1. R-3m BaNiF6(11-20) on Pm-3m SrTiO3(110): ML-r2SCAN+rVV10 with HSE06 band edges valence band offset (BaNiF6 relative to SrTiO3) -2.9 eV
2. R-3c LaAlO3(01-12)/P6_3mc AlN(11-20) heterointerface: ML-r2SCAN+rVV10 with HSE06 band edges valence band offset (LaAlO3 relative to AlN) -0.5 eV
3. F-43m GaAs(110)/Fd-3m Si(100) heterointerface: ML-r2SCAN+rVV10 with HSE06 band edges valence band offset (GaAs relative to Si) 0.0 eV
4. P21/c Ca3WO6(10-1) on P-3m1 CaMg2Bi2(0001): ML-r2SCAN+rVV10 with HSE06 band edges valence band offset (Ca3WO6 relative to CaMg2Bi2) -4.4 eV
5. I-42d CuAlSe2(110) on P-3m1 Mg3Sb2(10-11): ML-r2SCAN+rVV10 with HSE06 band edges valence band offset (CuAlSe2 relative to Mg3Sb2) -1.1 eV
6. P-4m2 HgCdTe2(001) [zincblende (100)]/F-43m SiC(100) heterointerface: ML-r2SCAN+rVV10 with HSE06 band edges valence band offset (HgCdTe2 relative to SiC) 1.2 eV
7. Fdd2 Au2O3(010) on Pm-3m BaSnO3(110), fit 2: ML-r2SCAN+rVV10 with HSE06 band edges valence band offset (Au2O3 relative to BaSnO3) 0.9 eV
8. R-3c NdAlO3(11-20)/Fd-3m C(111) heterointerface: ML-r2SCAN+rVV10 with HSE06 band edges (remark: 4f levels left out) valence band offset (NdAlO3 relative to C) -1.9 eV
9. I4mm BaSrTi2O6(100) [perovskite (110)] on Pbca ZnAs(010): ML-r2SCAN+rVV10 with HSE06 band edges valence band offset (BaSrTi2O6 relative to ZnAs) -3.0 eV
10. F-43m ZnSe(111)B on P41212 TeO2(100), fit 3: ML-r2SCAN+rVV10 with HSE06 band edges valence band offset (ZnSe relative to TeO2) 1.6 eV
11. F-43m AlP(110) on Fm-3m Tl2PtCl6(110), fit 2: ML-r2SCAN+rVV10 with HSE06 band edges valence band offset (AlP relative to Tl2PtCl6) 1.2 eV
12. R-3m NaInS2(10-11)/I4/mmm Bi2O2Te(101) heterointerface: ML-r2SCAN+rVV10 with HSE06 band edges valence band offset (NaInS2 relative to Bi2O2Te) -1.6 eV
13. Pm-3m CsBr(110) on F-43m BAs(110): ML-r2SCAN+rVV10 with HSE06 band edges valence band offset (CsBr relative to BAs) -1.0 eV
14. Fm-3m Ar(100)/I4/mmm Ca4Bi2O(001) heterointerface: ML-r2SCAN+rVV10 with HSE06 band edges valence band offset (Ar relative to Ca4Bi2O) -7.2 eV
15. P-3m1 BaMg2Bi2(0001) on Cmcm KCuO2(010): ML-r2SCAN+rVV10 with HSE06 band edges valence band offset (BaMg2Bi2 relative to KCuO2) 2.8 eV
16. F-43m ZnSe(110) on P42/mnm GeO2(100): ML-r2SCAN+rVV10 with HSE06 band edges valence band offset (ZnSe relative to GeO2) 3.1 eV